Values estimated by a neural network

orthorhombic NaPaSe2S (Cmcm, #63) by ML-r2SCAN+rVV10 => estimated smallest direct gap including spin–orbit coupling (SOC) 1.1 eV
monoclinic As2P3CO13 (C2/c, #15) by ML-DFT-HSE06 => estimated smallest direct gap including spin–orbit coupling (SOC) 3.8 eV
monoclinic Bi2AlTe2BrI4 (C2/c, #15) by ML-r2SCAN+rVV10 => estimated smallest direct gap including spin–orbit coupling (SOC) 0.7 eV
trigonal GdScTeO6 (P321, #150) by ML-DFT-HSE06 => estimated smallest direct gap including spin–orbit coupling (SOC) 5.2 eV
triclinic Mg4CdBi2O10 (P1, #1) by ML-DFT-HSE06 => estimated smallest direct gap including spin–orbit coupling (SOC) 2.5 eV
triclinic SnC5LaNH4SCl (P-1, #2) by ML-r2SCAN+rVV10 => estimated smallest direct gap including spin–orbit coupling (SOC) 2.4 eV
triclinic C26H38N4O8P2 (P-1, #2) by ML-r2SCAN+rVV10 => estimated smallest direct gap including spin–orbit coupling (SOC) 3.5 eV
K2Ca5Mg5I22 (P1) by ML-r2SCAN+rVV10 => estimated smallest direct gap including spin–orbit coupling (SOC) 3.8 eV
orthorhombic BeI2 (Ibam, #72) by ML-DFT-HSE06 => estimated smallest direct gap including spin–orbit coupling (SOC) 4.8 eV
orthorhombic CsAg2VS4 (Ama2, #40) by ML-r2SCAN+rVV10 => estimated smallest direct gap including spin–orbit coupling (SOC) 1.2 eV
orthorhombic Ca2CdAs2 (Cmc21, #36) by ML-r2SCAN+rVV10 => estimated smallest direct gap including spin–orbit coupling (SOC) 1.2 eV
triclinic NO2 (P-1, #2) by ML-DFT-r2SCAN => estimated smallest direct gap including spin–orbit coupling (SOC) 2.6 eV
tetragonal NaYTe4O10 (P42/nbc, #133) by ML-DFT-HSE06 => estimated smallest direct gap including spin–orbit coupling (SOC) 4.5 eV
trigonal ScAg3S3 (P-31m, #162) by ML-DFT-HSE06 => estimated smallest direct gap including spin–orbit coupling (SOC) 2.1 eV
monoclinic Li3TaF8 (C2/c, #15) by ML-DFT-r2SCAN => estimated smallest direct gap including spin–orbit coupling (SOC) 6.0 eV
monoclinic KAuIn2SeS3 (P21/c, #14) by ML-DFT-HSE06 => estimated smallest direct gap including spin–orbit coupling (SOC) 2.4 eV
trigonal Ac3LaAs2H4Br2 (P-3m1, #164) by ML-DFT-r2SCAN => estimated smallest direct gap including spin–orbit coupling (SOC) 1.8 eV
Ba5Bi3N (I4/mcm) by ML-r2SCAN+rVV10 => estimated smallest direct gap including spin–orbit coupling (SOC) 0.6 eV
triclinic TlC3H2S (P-1, #2) by ML-DFT-r2SCAN => estimated smallest direct gap including spin–orbit coupling (SOC) 1.9 eV
orthorhombic Sr3SbAs (Pmmn, #59) by ML-DFT-HSE06 => estimated smallest direct gap including spin–orbit coupling (SOC) 1.3 eV
monoclinic ZrMn2Cd2Te2O12 (C2/c, #15) by ML-DFT-HSE06 => estimated smallest direct gap including spin–orbit coupling (SOC) 2.5 eV
monoclinic RbHgAgS2 (P2/c, #13) by ML-DFT-HSE06 => estimated smallest direct gap including spin–orbit coupling (SOC) 2.8 eV
monoclinic Gd3AlBi2TeO12 (C2/c, #15) by ML-DFT-HSE06 => estimated smallest direct gap including spin–orbit coupling (SOC) 3.9 eV
orthorhombic Sc2YSbO7 (Imma, #74) by ML-DFT-HSE06 => estimated smallest direct gap including spin–orbit coupling (SOC) 4.8 eV